Output of a DFT surrogate for materials that may not exist (not first-principles results).

ML-DFT (r2SCAN) predicts that the (010) surface of Tl₂Si₂O₇ (#12) has an E − E_VBM of occupied surface states of 0.233 eV. ML-r2SCAN+rVV10 gives AlNbO2 (P-6m2) a volume of 10.6 A^3/atom. ML-r2SCAN+rVV10 predicts that InNbO₄(110) covered by RbYS₂(101̄4) has a potential step due to the interface dipole of -0.82 eV. ML-r2SCAN+rVV10 with HSE06 band edges gives a Po-on-Al antisite defect in Ag₂Al₂Te₃Po (#5) (in the growth that favours it most) (remark: further charges may be stable) a charge-state +1 formation energy (EF at the VB maximum) of 1.18 eV. ML-r2SCAN+rVV10 predicts that Ba₃HfP₃ (#64) has a C44 of 14.2 GPa. ML-r2SCAN+rVV10 gives In₄Sn₃O₁₂(011̄) covered by SiGe(110) a potential step due to the interface dipole of 0.08 eV. ML-DFT (r2SCAN) gives Y₆Rh₂Fe (#71) an energy width ΔE of the hyperbolic window of 0.000 eV. ML-r2SCAN with HSE06 band edges predicts that Sb-site Au in Sr₃(SbO₄)₂ (#37) (in the growth that favours it most) (remark: further charges may be stable) has a charge-state -1 formation energy (EF at the VB maximum) of 4.59 eV. ML-hybrid DFT (HSE06) predicts that SnN₂F₂ (#8) has a predicted smallest same-k valence-to-conduction gap with SOC of 4.58 eV. ML-r2SCAN+rVV10 with HSE06 band edges predicts that the Ca₃BiN(110)/NaCl(110) interface has a CBO (film − the substrate) of -0.27 eV. ML-DFT (r2SCAN) gives SrCaPd₂Nb₄ (#38) an ε2 at 633 nm of 19.9. ML-DFT (r2SCAN) predicts that Sc₄GaPt₃ (#139) has a ΔHf (incl. SOC) of -1.12 eV per atom. ML-r2SCAN+rVV10 gives SrAlO(AsO₄) (#15) a ρ_calc of 4.64 g cm⁻³. ML-r2SCAN+rVV10 shifted to the HSE06 gap predicts that Ca₆N₃HF₂ (#176) has a Vd of 9.5. ML-DFT (r2SCAN) gives the (211) surface of RaDy₂PdO₅ (#127) an isotropic surface stress f (tensile positive) of 0.65 N/m. ML-r2SCAN shifted to the HSE06 gap gives LiCa2BiTi4O12 (P42mc) a direct absorption coefficient at 589 nm of 0.0 per μm. ML-r2SCAN shifted to the HSE06 gap predicts that C₅H₆O₄ (#2) has an ideal solar cell efficiency for a 0.5 μm thick absorber with direct absorption only of 0.0 %. ML-DFT (r2SCAN) gives Na₃Sn₅ (#139) (remark: probably metallic, and in good metals electrons carry most of the heat) a κ_min of 0.392 W/(m K). ML-DFT (r2SCAN) predicts that Na₆Pu₃U₃In₆Te₄S₁₂ (#156) has a D(EF) of 0.227 per eV per atom. ML-r2SCAN shifted to the HSE06 gap predicts that Ba₃Bi₂S₆ (#139) has a n⊥c (λ = 589 nm) of 3.51. ML-DFT (r2SCAN) predicts that Ba₂Pd₅Ge₃ (#72) has an unscreened free-electron (Drude) plasma energy of 2.96 eV. ML-DFT (r2SCAN) predicts that PdNi₄Pt (#216) has a density of states at the Fermi level with spin-orbit coupling of 1.18 per eV per atom. ML-DFT (r2SCAN) predicts that MgP₂ (#14) has a r2SCAN band gap without spin-orbit coupling of 1.32 eV. ML-r2SCAN with HSE06 band edges gives 6H-SiC(0001̄) contacted by Y₃Au₂ (remark: this method failed a lab check) a φBp of 1.49 eV. ML-DFT (r2SCAN) gives La₂InGa (#225) a −Re(ε)/Im(ε) at a wavelength of 633 nm of 0.18. ML-DFT (r2SCAN) predicts that the (105) surface of Hf₂In₉Rh₄ (#71) has an isotropic surface stress f (tensile positive) of 1.76 N/m. ML-DFT (r2SCAN) predicts that BaIr6In5 (Cmmm) has a ratio of absorption cross-section to particle volume for a small sphere suspended in water at wavelengths of 700 to 1350 nm of 5.32 μm²/μm³. ML-DFT (r2SCAN) predicts that Zr₆Al₃Ga₃Ni₄ (#63) has a largest sphere-integrated spin magnetic moment of 0.32 μ_B. ML-r2SCAN with spin–orbit coupling predicts that sodium tetrathiotantalate (Na₃TaS₄) (#217) has a r2SCAN band gap with spin-orbit coupling of 2.49 eV. ML-DFT (r2SCAN) gives RbYGeO4 (P-421m) a predicted minimum direct band gap of 4.49 eV. ML-DFT (r2SCAN) predicts that Mg3Rh3Zn2B (P-62m) has an interband contribution to ε2 at 1.5 eV of 20.8. ML-PBEsol+U gives CaPr2RhO6 (P21/c) a band strength A of the most intense IR absorption of 1129 km/mol.